Calculated results with some random noise added

{"compound": "HZO", "space_group": "Pc, No. 7", "system": "W-O pair (W(Hf)–O(i)), an ordered alloy", "method": "approximate HSE06", "pair binding energy for W(Hf) (q = +2) + O(i) (q = 0) → (W(Hf)–O(i)) (q = +2) (energy cost of separating the pair) [eV]": -0.36}
{"compound": "corundum (alumina)", "system": "Ti-H pair (Ti(Al)–H(i))", "method": "approximate HSE06", "pair binding energy for Ti(Al) (q = 0) + H(i) (q = +1) → (Ti(Al)–H(i)) (q = +1) (energy cost of separating the pair) [eV]": 0.05}